# Properties predicted by machine learning for known or invented materials

Compound & Space group & Case & Method & Remark & Result \\
\hline
AlAs$_{1-x}$P$_{x}$ (x = 0.125)/In$_{0.125}$Al$_{0.875}$As$_{0.8125}$P$_{0.1875}$ heterojunction on a (110) AlAs substrate & - & - & ML-HSE06 with spin–orbit coupling & this method failed a lab check & electron barrier from the first layer into the second 0.0 eV \\
CaO$_{6}$RuSrY & Pc, no. 7 & - & ML-r²SCAN & - & hole mass 8 m_e \\
CdMgSeTe & P3m1, no. 156 & Cu$_{i}$ & an ML model of the study of a defect (r2SCAN, against HSE06's band edges) & further charges may be stable & defect's formation energy in mid-gap, under the growth that favours it 0.9 eV \\
O$_{5}$Sc$_{2}$Sr$_{2}$ & Pna2$_{1}$, no. 33 & - & ML-r²SCAN & - & hole mass 4 m_e \\
Be$_{2}$P$_{2}$Ra & I4/mmm, no. 139 & (001) surface plane & ML-r²SCAN & - & ionization energy 1.2 eV \\
SiO$_{2}$/HfO$_{2}$ (amorphous, oxide dipole layer with B/Tc = 50/50) & - & - & ML-r²SCAN & a learned potential made the glass; this method failed a lab check; the HfO2 is largely crystalline & threshold shift -0.25 V \\
Ag$_{7}$PdSb$_{8}$ & Immm, no. 71 & - & ML-r2SCAN+rVV10, quasi-harmonic to first order & - & mean linear thermal expansion at 300 K by r2SCAN 17 10⁻⁶/K \\
SiTa$_{3}$ & Immm, no. 71 & - & ML-r²SCAN & - & shear modulus 86 GPa \\
MgMoO$_{4}$ & P2/c, no. 13 & (11$\bar{1}$) surface plane, from the bulk band edges & ML-HSE & - & ionization energy 8.9 eV \\
TiP on ZnTe(001) & - & - & ML-r²SCAN & - & interface energy 1.1 J/m² \\
Nb(110) [Im$\bar{3}$m] contact to Sr$_{3}$P$_{2}$O$_{8}$(0001) [R$\bar{3}$m] & - & - & ML-r2SCAN+rVV10 with HSE06 band edges & this method failed a lab check & electron barrier 2.9 eV \\
Al$_{2}$BaO$_{4}$ & Pnma, no. 62 & - & ML-r²SCAN & - & shear modulus 80 GPa \\
Rh$_{5}$Si$_{3}$ & Pbam, no. 55 & (100) surface plane & ML-r²SCAN & - & work function 4.5 eV \\
amorphous 68SnO$_{2}$·32SiO$_{2}$ & - & - & ML-r²SCAN & a learned potential made the glass & static dielectric constant 11 \\
a-Si$_{0.6}$B$_{0.4}$O$_{1.54}$N$_{0.17}$ on InGaP$_{2}$ & - & - & ML-r2SCAN with hybrid band edges & a learned potential made the glass; this method failed a lab check & electron barrier 4.1 eV \\
TiTe$_{2}$/1L arsenene & - & - & ML-r2SCAN+rVV10 & - & unrelaxed work of separation 0.2 J/m² \\
AgCdRbS$_{2}$ & P3m1, no. 156 & - & ML-r²SCAN & - & hole mass 0.9 m_e \\
Zn5O4S & I-4 & neutral S vacancy, S-rich & ML-r2SCAN+rVV10 & - & defect formation energy 3.7 eV \\
MnO$_{2}$ & Pnnm, no. 58 & - & ML-r²SCAN & - & mean lattice thermal conductivity with one isotope of each element at 300 K by the Boltzmann equation in r2SCAN 56 W/(m K) \\
Hf$_{3}$S$_{8}$Zr & R$\bar{3}$m, no. 166 & Cl$_{S}$ & ML-HSE & further charges may be stable & transition level above valence band (+1/0) 1.7 eV \\
Au & Fm$\bar{3}$m, no. 225 & dilute solid solution of titanium & ML-r²SCAN & - & heat of solution from its element -1.2 eV \\
O$_{9}$P$_{4}$ & R$\bar{3}$c, no. 167 & P$_{i}$ & ML-HSE & further charges may be stable & transition level above valence band (+1/0) 3.4 eV \\
amorphous As41Sb24Se35 & - & - & ML-r²SCAN & a learned potential made the glass & static dielectric constant 21 \\
LaPt$_{2}$ on a GaAs(001) substrate & - & - & ML-r2SCAN with HSE06 band edges & this method failed a lab check & electron barrier 0.4 eV \\
SiSn$_{2}$Th & R$\bar{3}$m, no. 166 & - & ML-r2SCAN+rVV10 & - & energy of formation -0.3 eV/atom \\
Pd3B on AlGaAs2(001) & - & - & ML-r²SCAN & - & interface energy 0.4 J/m² \\
AlAs$_{1-x}$Sb$_{x}$ (x = 0.125)/CdS$_{1-x}$Te$_{x}$ (x = 0.4375) heterojunction on a (001) GaAs substrate & - & - & ML-HSE06 with spin–orbit coupling & this method failed a lab check & electron barrier from the first layer into the second -0.6 eV \\
N$_{17}$Nb$_{15}$S$_{12}$Sc$_{16}$Zr$_{2}$ & P$\bar{3}$m1, no. 164 & - & ML-r²SCAN & - & phonon-limited resistivity at 300 K 62 μΩ cm \\
IrO$_{2}$(100) [P4$_{2}$/mnm] contact to AlInN$_{2}$(010) [Pmc2$_{1}$] [wurtzite (10-10)] & - & - & ML-r2SCAN+rVV10 with HSE06 band edges & this method failed a lab check & electron barrier 1.1 eV \\
a-As$_{25}$Te$_{33}$S$_{42}$ & - & - & ML-r2SCAN+rVV10 & a learned potential made the glass & density 4.2 g/cm³ \\
amorphous 71GeO$_{2}$·21.5ZnO·7.5Ga$_{2}$O$_{3}$ & - & - & ML-r2SCAN+rVV10 & a learned potential made the glass & formation energy -1.7 eV/atom \\
bismutocolumbite (BiNbO$_{4}$) & - & H$_{i}$ & an ML model of the study of a defect (r2SCAN, against HSE06's band edges) & further charges may be stable & defect's formation energy in mid-gap, under the growth that favours it 0.0 eV \\